# Output of a DFT surrogate

| crystal | method | remark | work of separation [J/m²] |
|---|---|---|---|
| SnTe(110) on a CdTe(110) substrate | ML-r2SCAN+rVV10 | this method failed a lab check | 0.56 |